Estimates from a network trained on simulations for real and hypothetical materials:

According to ML-r²SCAN with HSE06 band edges, LaSe deposited on GaN (10-10) (remark: this method failed a lab check) has an electron barrier of 0.84 eV. At the ML-r2SCAN level, KGaSnP2 in Pm shows a formation energy of -0.44 eV per atom. According to an ML model of a dielectric-dependent hybrid + spin-orbit coupling, AgNbO3/CaZr0.5Ti0.5O3 on LaAlO3(001) (remark: this method failed a lab check) has an electron barrier from the first layer into the second of 1.61 eV. According to ML-r²SCAN with HSE06 band edges, gadolinium incorporated on the hafnium sublattice in HfO2 in I41/amd (defect formation energy minimized over growth conditions) (remark: further charges may be stable) has a formation energy with Fermi level in mid gap of 0.05 eV. At the ML-HSE06 level, Lu4Sc4GaFe7O24 in I41/a (remark: without LO-TO splitting) shows a highest zone-center phonon of 731 cm⁻¹. According to ML-r²SCAN+rVV10 with HSE06 band edges, Tl (0001) on top of NaTaO3 (001) has an electron barrier of 0.10 eV. At the ML model of a dielectric-dependent hybrid + spin-orbit coupling level, the junction between KTaO3 and BaxSr1−xTiO3 (x = 0.5) grown on Sr0.5Pb0.5HfO3(001) (remark: this method failed a lab check) shows an electron barrier from the first layer into the second of -0.19 eV. At the ML-r2SCAN level, YPb3 deposited on GaN (0001) shows an interface energy of 0.57 J/m². At the ML-r²SCAN+U+rVV10 level, the (100) facet of Ba3Ti2O6(O2) in C2/m shows an ionization energy of 4.40 eV. According to ML-r2SCAN, a V/a-HfSiO4 gate stack (remark: a learned potential made the glass) has a unrelaxed work of separation of 2.49 J/m². At the ML-r²SCAN+rVV10 level, Ag3Hg2Y3Te8 in P4/nmm (at a temperature of 300 K) shows an isotopically pure lattice thermal conductivity of 0.56 W/(m K). According to ML-r2SCAN, ScMoInC in P63mc has a plasma frequency of 3.01 eV.